Approximate values from a learned model for real and hypothetical materials:

Formula, Space group, Method, ρλ product along the best axis [×10⁻¹⁶ Ω m²]
Pd2Mn3Ir, Pm, ML-r2SCAN, 15.8
VZrMnCo, P4mm, ML-r2SCAN, 11.4
Ba2Pd12Si7, P-6, ML-r2SCAN, 16.2
LaY2ScNi4, Pmm2, ML-r2SCAN, 12.0